{"formula": "Zr2CoGa8", "sg": "P4/mmm", "xc": "ML-DFT (r2SCAN)", "B0 [GPa]": 110}
{"formula": "Pr₄Zr₂Zn₃Ir₂Au₁₃", "sg": "No. 129", "xc": "ML-DFT (r2SCAN)", "intraband plasma frequency [eV]": 3.53}
{"formula": "Al₄TiO₈", "sg": "No. 12", "case": "Hf substituting for Ti", "xc": "ML-r2SCAN with HSE06 band edges", "remark": "further charges may be stable", "E(+/0) - E_VBM [eV]": 0.83}
{"formula": "RbFe(SO4)F", "sg": "C2/c", "xc": "ML-hybrid DFT (HSE06)", "estimated bandgap [eV]": 4.23}
{"formula": "LiAuO2", "sg": "Cmcm", "case": "(110) surface", "xc": "ML-r2SCAN+rVV10", "ionization energy [eV]": 5.68}
{"formula": "MgBe₂Se₃", "sg": "No. 9", "case": "Si substituting for Se", "xc": "an ML model of the study of a defect (r2SCAN, against HSE06's band edges)", "remark": "further charges may be stable", "mid-gap defect formation energy in the most favourable chemical-potential limit [eV]": 2.89}
{"formula": "NaCuS", "sg": "No. 58", "xc": "ML-DFT (r2SCAN)", "estimated bandgap [eV]": 1.66}
{"formula": "Mn4CuH9C8O15", "sg": "P-3m1", "xc": "ML-r2SCAN+U and HSE06", "static εr": 5.56}
{"formula": "amorphous 63.8HfO₂-28.1ZrO₂-8.1Al₂O₃ (mol%)", "xc": "ML-r2SCAN+rVV10", "remark": "a learned potential made the glass", "per-atom formation energy [eV per atom]": -3.64}
{"formula": "cubic Laves phase PrPt₂ (111)/trigonal Te (101̄0) Schottky contact", "xc": "ML-r2SCAN+rVV10 with HSE06 band edges", "remark": "this method failed a lab check; 4f levels left out", "n-type barrier height [eV]": 0.31}
{"formula": "amorphous Al66Mo27N7 oxide", "xc": "ML-r2SCAN with HSE06's shift", "remark": "a learned potential made the glass; this method failed a lab check", "estimated Tauc gap [eV]": 3.99}
{"formula": "Pt₃Sn₄", "sg": "No. 12", "case": "Pt and Sn on each other's sites, charge: 0", "xc": "ML-DFT (r2SCAN)", "formation energy of a pair of neighbouring anti-site defects [eV]": 2.05}
{"formula": "tetragonal NbAs (101)/β-YSF (0001) Schottky contact", "xc": "ML-r2SCAN+rVV10 with HSE06 band edges", "remark": "this method failed a lab check", "n-type barrier height [eV]": 0.83}
{"formula": "amorphous 58.8SiO₂-13Ga₂O₃-20.3MgO-7.9WO₃ (mol%)", "xc": "ML-DFT (r2SCAN)", "remark": "a learned potential made the glass", "static relative permittivity": 6.42}
{"formula": "YZr4Se8", "sg": "R-3m", "case": "Y and Zr on each other's sites, charge: 0", "xc": "ML-DFT (r2SCAN)", "formation energy of a pair of neighbouring anti-site defects [eV]": -0.03}
{"formula": "junction between Pb₀.₅Ca₀.₅SnO₃ and NaNbO₃, pseudomorphic on LSAT(001)", "xc": "an ML model of a dielectric-dependent hybrid with spin–orbit coupling", "remark": "this method failed a lab check", "valence band discontinuity ΔEv (positive if higher in Ca₀.₅Pb₀.₅SnO₃) [eV]": 1.10}
{"formula": "NaLuZr₂O₆", "sg": "No. 62", "xc": "ML-hybrid DFT (HSE06)", "estimated bandgap [eV]": 5.74}
{"formula": "a-Si₃₂As₄₃S₂₅", "xc": "ML-r2SCAN with HSE06's shift", "remark": "a learned potential made the glass; this method failed a lab check", "estimated Tauc gap [eV]": 1.60}
{"formula": "amorphous 93SiO₂-7Ta₂O₅ (mol%)", "xc": "ML-hybrid DFT (HSE06)", "remark": "a learned potential made the glass", "estimated E_gap (incl. tail states) [eV]": 5.74}
{"formula": "amorphous Al64Y26Si10 oxide", "xc": "ML-hybrid DFT (HSE06)", "remark": "a learned potential made the glass", "estimated E_gap (incl. tail states) [eV]": 5.36}
{"formula": "Rb8ZrTe3S3", "sg": "C2/m", "xc": "ML-r2SCAN+rVV10", "average electron effective mass [m₀]": 0.96}
{"formula": "Na₂MgSnS₄(010) surface", "sg": "No. 31", "xc": "ML-r2SCAN+rVV10", "ionization energy [eV]": 5.50}
{"formula": "AgPdGe(210) surface", "sg": "No. 62", "xc": "ML-DFT (r2SCAN)", "meta-GGA (r2SCAN) adsorption energy for *S [eV]": -0.72}
{"formula": "rhombohedral CuRhO₂ (011̄2)/orthorhombic CuSbS₂ (001) heterojunction", "xc": "ML-r2SCAN+rVV10 with HSE06 band edges", "valence band discontinuity ΔEv (positive if higher in CuRhO₂) [eV]": -0.14}